SiSeF2(010) surface (space group Amm2) | ML-r2SCAN+rVV10 | VBM depth below vacuum: 7.24 eV
Al3AsP2(221) surface (space group Cmce) | ML-r2SCAN meta-GGA | VBM depth below vacuum: 5.77 eV
SrB2N16(001) surface (space group C2/m) | ML-r2SCAN meta-GGA | VBM depth below vacuum: 6.93 eV
Hf2SnO6(11-21) surface (space group P-3m1) | ML-r2SCAN+rVV10 | VBM depth below vacuum: 7.12 eV
CdS (space group P4/nmm), (001) surface | ML-r2SCAN+D4 | VBM depth below vacuum: 6.15 eV
Sr2RhVO6(001) surface (space group I4/m) | ML-r2SCAN meta-GGA | VBM depth below vacuum: 3.76 eV
FeBS3(101) surface (space group I4_1/a) | ML-r2SCAN+U+rVV10 | VBM depth below vacuum: 6.20 eV
TiGeSe4 (space group Cmc21), (010) surface | ML-r2SCAN+D4 | VBM depth below vacuum: 5.21 eV
AgGaS2(112) surface (space group P-4m2) | ML-r2SCAN+rVV10 | VBM depth below vacuum: 6.06 eV
SrZn3O4(100) surface (space group I4/mmm) | ML-r2SCAN meta-GGA | VBM depth below vacuum: 4.36 eV
La6YBiO12(11-20) surface (space group R-3) | ML-r2SCAN+U | VBM depth below vacuum: 3.78 eV
CoPtF5(001) surface (space group Pnma) | ML-r2SCAN+U | VBM depth below vacuum: 7.31 eV
Hf(CO3)2 (space group Pa-3), (210) surface | ML-r2SCAN meta-GGA | VBM depth below vacuum: 7.52 eV
Sm2Hf2O7(30-1) surface (space group C2/m) | ML-r2SCAN meta-GGA (remark: 4f levels left out) | VBM depth below vacuum: 6.18 eV
Mg4GeS6(10-2) surface (space group Cc) | ML-r2SCAN+rVV10 | VBM depth below vacuum: 6.08 eV
Sc2(TeO3)3 (space group P63/m), (32-50) surface | ML-r2SCAN meta-GGA | VBM depth below vacuum: 6.43 eV
Rb3Ge2Br7(100) surface (space group P2_1/c) | ML-r2SCAN+rVV10 | VBM depth below vacuum: 5.69 eV
NaGaSi2O6(100) surface (space group Pbca) | ML-r2SCAN meta-GGA | VBM depth below vacuum: 6.77 eV
CaTm2O4(130) surface (space group Cmcm) | ML-r2SCAN meta-GGA (remark: 4f levels left out) | VBM depth below vacuum: 4.58 eV
Cs3Zn4Cl3F12(110) surface (space group P2_13) | ML-r2SCAN meta-GGA | VBM depth below vacuum: 6.91 eV
Bi2O3(10-10) surface (space group P31c) | ML-r2SCAN+rVV10 | VBM depth below vacuum: 5.49 eV
Ca2Ge3As4AtAu3(100) surface (space group Pnma) | ML-r2SCAN+rVV10 | VBM depth below vacuum: 4.43 eV
KLiCdS2(01-12) surface (space group P3m1) | ML-r2SCAN meta-GGA | VBM depth below vacuum: 4.63 eV
FrCoF4 (space group C2/c), (010) surface | ML-r2SCAN meta-GGA | VBM depth below vacuum: 6.19 eV